Compound	Space group	System	Method	Work function Φ [eV]
PdTe3	P2/m	(104) surface	ML-r2SCAN+rVV10	4.85
Nb3N2	Fddd	(010) surface	ML-r²SCAN	3.31
ZrRhP	Pnma, #62	(101) slab	ML-r²SCAN	3.41
Ti₁₂PdZn₃	P4/mmm, #123	(100) slab	ML-r²SCAN	3.86
LiPtSb₂	P3̄m1, #164	(101̄3) slab	ML-r²SCAN	4.19
TiIr₆Zn₅	Cmmm, #65	(001) slab	ML-r²SCAN	4.63
TiTaSb₂	P6₃/mmc, #194	(112̄0) slab	ML-r²SCAN	4.46
ScZrOs₃PtAl₃	Pmmn, #59	(001) slab	ML-r²SCAN	3.69
Ni2Pt8Au	C2/m	(131) surface	ML-r²SCAN	5.42
ZrTi₂As	Cmcm, #63	(100) slab	ML-r²SCAN	3.67
WMo₅	C2/m, #12	(010) slab	ML-r²SCAN	4.58
Pd₈Au₃	C2/c, #15	(100) slab	ML-r²SCAN	5.17